Machine-learning estimates, not calculations

[ML-predicted HSE06] germanium (Ge), interstitial Be atom complexed with In at a substitutional site: E_bind (Fermi energy at the valence band edge, energy cost of separating the pair) = 0.86 eV
[estimated HSE06] monoclinic hafnium oxide, antisite O on the Hf sublattice complexed with a Nb-for-Hf substitution: E_bind (Fermi level at the host's own trapped hole's level, energy cost of separating the pair) = 0.1 eV
[ML-HSE06] cubic diamond (carbon), Se at a substitutional site complexed with Ni at a substitutional site: E_bind (neutral defects, energy cost of separating the pair) = 5.06 eV
[surrogate HSE06] disilicon dinitride oxide (Si2N2O) [Cmc21], Ge-for-Si substitution complexed with a Ge-for-Si substitution: E_bind (Ge_{Si}^{-2} + Ge_{Si}^{-2} ⇌ (Ge_{Si}–Ge_{Si})^{-4}, energy cost of separating the pair) = -1.57 eV
[surrogate HSE06] CuAu-I ordered In0.5Ga0.5As [P-4m2], interstitial F atom complexed with a La-for-Ga substitution, chemically ordered alloy: E_bind (Fermi energy at the conduction band edge, energy cost of separating the pair) = 0.43 eV
[ML-predicted HSE06] diamond cubic Si [Fd-3m], O on Si's site next to interstitial N: E_bind (neutral defects, energy cost of separating the pair) = 2.39 eV
[estimated HSE06] 4H-silicon carbide [P63mc], interstitial Cu atom complexed with a P-for-C substitution: E_bind (P_{C}^{+1} + Cu_{i}^{+1} ⇌ (P_{C}–Cu_{i})^{+2}, energy cost of separating the pair) = -0.32 eV
[surrogate HSE06] HfZrO4 [Pc], Ag on Zr's site next to Re on Zr's site, an ordered alloy: E_bind (Fermi energy at mid-gap, energy cost of separating the pair) = 1.36 eV
[estimated HSE06] HfSiO4 [I41/amd], C on Si's site next to In on Si's site: E_bind (C_{Si}^{+2} + In_{Si}^{0} ⇌ (C_{Si}–In_{Si})^{+2}, energy cost of separating the pair) = 0.79 eV
[surrogate HSE06] monoclinic zirconia [P21/c], interstitial Cr atom complexed with an interstitial Be atom: E_bind (Be_{i}^{+2} + Cr_{i}^{+3} ⇌ (Be_{i}–Cr_{i})^{+5}, energy cost of separating the pair) = -0.88 eV
[surrogate HSE06] c-boron nitride, Y-for-B substitution complexed with a C-for-B substitution: E_bind (C_{B}^{+1} + Y_{B}^{0} ⇌ (C_{B}–Y_{B})^{+1}, energy cost of separating the pair) = 0.5 eV
[estimated HSE06] aluminum nitride (AlN), native Al interstitial complexed with a Ga-for-Al substitution: E_bind (Ga_{Al}^{0} + Al_{i}^{-1} ⇌ (Ga_{Al}–Al_{i})^{-1}, energy cost of separating the pair) = 0.55 eV
[ML-estimated HSE06] zinc oxide (ZnO), Ge-for-Zn substitution complexed with a Cl-for-O substitution: E_bind (Cl_{O}^{+1} + Ge_{Zn}^{+2} ⇌ (Cl_{O}–Ge_{Zn})^{+3}, energy cost of separating the pair) = -1.36 eV
[surrogate HSE06] alpha-quartz silica, interstitial Na atom complexed with a Si-site vacancy: E_bind (Fermi energy at the conduction band edge, energy cost of separating the pair) = 3.38 eV
[ML-HSE06] rhombohedral perovskite lanthanum aluminate, N-for-O substitution complexed with a Li-for-La substitution: E_bind (Li_{La}^{-2} + N_{O}^{0} ⇌ (Li_{La}–N_{O})^{-2}, energy cost of separating the pair) = 0.26 eV
[estimated HSE06] bixbyite indium oxide, S-for-O substitution complexed with a F-for-O substitution: E_bind (F_{O}^{+1} + S_{O}^{+6} ⇌ (F_{O}–S_{O})^{+7}, energy cost of separating the pair) = -1.48 eV
[estimated HSE06] wurtzite BeO [P63mc], C on Be's site next to interstitial Na: E_bind (C_{Be}^{+2} + Na_{i}^{+1} ⇌ (C_{Be}–Na_{i})^{+3}, energy cost of separating the pair) = -1.16 eV
[ML-estimated HSE06] sapphire (alumina), interstitial Be atom complexed with a Ca-for-Al substitution: E_bind (Ca_{Al}^{0} + Be_{i}^{+2} ⇌ (Ca_{Al}–Be_{i})^{+2}, energy cost of separating the pair) = 0.53 eV
[estimated HSE06] α-quartz germanium dioxide [P3121], S-for-O substitution complexed with a P-for-O substitution: E_bind (P_{O}^{+3} + S_{O}^{+1} ⇌ (P_{O}–S_{O})^{+4}, energy cost of separating the pair) = 0.18 eV
[ML-predicted HSE06] 2H-WSe2 [P63/mmc], Mg on W's site next to Te on Se's site: E_bind (Mg_{W}^{-1} + Te_{Se}^{0} ⇌ (Mg_{W}–Te_{Se})^{-1}, energy cost of separating the pair) = 0.33 eV
[estimated HSE06] indium phosphide (InP), interstitial Na atom complexed with a N-for-P substitution: E_bind (neutral defects, energy cost of separating the pair) = -0.01 eV
[surrogate HSE06] tetragonal strontium titanate, Si-for-Sr substitution complexed with a Cu-for-Ti substitution: E_bind (Cu_{Ti}^{-1} + Si_{Sr}^{+2} ⇌ (Cu_{Ti}–Si_{Sr})^{+1}, energy cost of separating the pair) = 0.59 eV
[ML-predicted HSE06] gallium nitride (GaN), Ga-site vacancy complexed with a S-for-N substitution: E_bind (S_{N}^{+1} + V_{Ga}^{-3} ⇌ (S_{N}–V_{Ga})^{-2}, energy cost of separating the pair) = 2.9 eV
[ML-estimated HSE06] IGZO (InGaZnO4) [P2/m], Mg-for-Zn substitution complexed with an Ag-for-Zn substitution, chemically ordered alloy: E_bind (neutral defects, energy cost of separating the pair) = 0.06 eV
[ML-predicted HSE06] gallium phosphide (GaP), interstitial Fe atom complexed with a Ta-for-Ga substitution: E_bind (Ta_{Ga}^{+1} + Fe_{i}^{0} ⇌ (Ta_{Ga}–Fe_{i})^{+1}, energy cost of separating the pair) = 0.4 eV
[ML-estimated HSE06] magnesium oxide (MgO), F-for-O substitution complexed with a C-for-Mg substitution: E_bind (neutral defects, energy cost of separating the pair) = 2.4 eV
[estimated HSE06] tungstenite (tungsten disulfide) [P63/mmc], P-for-W substitution complexed with a Cl-for-S substitution: E_bind (neutral defects, energy cost of separating the pair) = 1.83 eV
[estimated HSE06] gallium arsenide (GaAs), antisite Ga on the As sublattice complexed with a Cd-for-Ga substitution: E_bind (Cd_{Ga}^{-1} + Ga_{As}^{+1} + h⁺ ⇌ (Cd_{Ga}–Ga_{As})^{+1}, energy cost of separating the pair) = 0.89 eV
[ML-HSE06] hexagonal lanthanum oxide [P-3m1], Sn-for-La substitution complexed with antisite O on the La sublattice: E_bind (Fermi energy at the conduction band edge, energy cost of separating the pair) = -0.46 eV
[estimated HSE06] 2H-molybdenum disulfide, interstitial O atom complexed with an interstitial Co atom: E_bind (Fermi energy at the valence band edge, energy cost of separating the pair) = 0.17 eV
[estimated HSE06] β-gallium oxide [C2/m], interstitial Li atom complexed with a Sn-for-Ga substitution: E_bind (Sn_{Ga}^{+1} + Li_{i}^{+1} ⇌ (Sn_{Ga}–Li_{i})^{+2}, energy cost of separating the pair) = -0.39 eV
[ML-HSE06] α-tin monoxide, Sb-for-Sn substitution complexed with a Be-for-Sn substitution: E_bind (Fermi energy at the conduction band edge, energy cost of separating the pair) = 0.54 eV